Estimates, from a fitted model

Columns: ML-estimated band gap [eV]; ML-estimated formation energy [eV/at.]
Ga<sub>3</sub>K<sub>3</sub>Si<sub>7</sub>S<sub>20</sub> = 3.72 -1.04
Cs<sub>2</sub>AgBiI<sub>1.39</sub>Br<sub>4.61</sub> = 2.18 -1.19
CuHg<sub>3</sub>S<sub>2</sub>Cl<sub>4</sub> = 1.95 -0.60
Na<sub>0.8</sub>Rb<sub>0.2</sub>I = 5.44 -1.53
MnSn<sub>2</sub>O<sub>4</sub> = 2.27 -1.84
InAs<sub>0.44</sub>Si<sub>0.56</sub> (F-43m) = 0.62 -0.08
Te<sub>2</sub>Ag<sub>2</sub>Zn = 1.04 -0.28
Ti<sub>0.97</sub>V<sub>0.03</sub>O<sub>2</sub> = 3.17 -3.25
RbCuBr3 = 1.73 -1.14
YSbSe2O8 = 4.18 -1.81
Li2Al2SiS6 = 4.43 -1.31
Al0.9Ga0.1As0.69Sb0.31 = 1.72 -0.47
Li<sub>2</sub>In<sub>2</sub>Ge<sub>0.25</sub>Pb<sub>0.75</sub>Se<sub>6</sub> = 1.99 -0.79
Sb<sub>2</sub>SiCd = 0.99 -0.03
BiHgRbSe<sub>3</sub> = 1.36 -0.60
Hg<sub>3</sub>I<sub>4</sub>Cl<sub>3</sub> = 3.01 -0.51
rubidium tin tribromide (RbSnBr<sub>3</sub>) (P6<sub>3</sub>/mmc) = 2.29 -1.33
Pb<sub>0.1</sub>Ba<sub>0.9</sub>Pr<sub>2</sub>PdO<sub>5</sub> = 2.40 -2.88
BiSe<sub>0.3</sub>S<sub>0.7</sub>Cl = 1.66 -0.71
Al0.9Ga0.1AgTe2 (I-42d) = 2.10 -0.42
FeTe0.93S0.07 = 0.54 -0.16
Sr3Sc2Cu1.7Ni0.3S2O5 = 2.82 -2.70
Cd<sub>18</sub>Zn<sub>2</sub>Cs<sub>6</sub>Se<sub>2</sub>S<sub>21</sub> = 2.49 -0.92
CdYKO<sub>3</sub> = 3.95 -2.48
Cs<sub>0.8</sub>K<sub>0.2</sub>NdTe<sub>2</sub> = 2.22 -1.61
Cu<sub>2</sub>ZrRb<sub>2</sub>S<sub>4</sub> = 2.31 -1.27
AgIn<sub>0.98</sub>Ga<sub>0.02</sub>Te<sub>2</sub> = 1.00 -0.29
FeAl(SeO3)3 = 2.94 -1.51
Sr0.1Ca1.9HfTe4 = 0.87 -1.43
Li2SiS2.71Se0.29 = 3.81 -1.23
LiSm<sub>0.97</sub>Y<sub>0.03</sub>O<sub>2</sub> = 5.32 -3.16
Ir<sub>0.05</sub>Ru<sub>0.95</sub>O<sub>2</sub> = 0.58 -1.07